{"compound": "(110)-oriented TiPtSn surface", "space_group": "P2_13, no. 198", "method": "ML-BEEF-vdW, on RPBE's structures", "adsorption energy of H by BEEF-vdW [eV]": -0.48}
{"compound": "AlAs0.8125Sb0.1875/Ge on ZnSe(001)", "method": "ML-HSE06 + spin-orbit coupling", "remark": "this method failed a lab check", "hole barrier from the first layer into the second [eV]": -0.87}
{"compound": "(01-12)-oriented Ba6IrPt2 surface", "space_group": "R-3, no. 148", "method": "ML-DFT-r2SCAN", "surface energy [J/m²]": 0.37}
{"compound": "amorphous silicon tin zinc oxide (Si0.39Sn0.31Zn0.3O1.7)", "method": "ML-r²SCAN+rVV10", "remark": "a learned potential made the glass", "density [g/cm³]": 4.51}
{"compound": "PdTe4", "space_group": "P1, no. 1", "method": "ML-r²SCAN+rVV10", "energy of formation [eV per atom]": -0.14}
{"compound": "amorphous Si-Al-Ti-O (cation ratio Si:Al:Ti = 80:13:7)", "method": "ML-r²SCAN+rVV10", "remark": "a learned potential made the glass", "formation energy [eV/atom]": -3.00}
{"compound": "SrGa2Ge2O8", "space_group": "P2_1/c, no. 14", "system": "Sb_Ge defect", "method": "ML-DFT-HSE06", "remark": "further charges may be stable", "transition level above valence band (+1/0) [eV]": 3.68}
{"compound": "BaCu2Ge", "space_group": "Pmmn, no. 59", "method": "ML-DFT-r2SCAN", "shear modulus [GPa]": 23.5}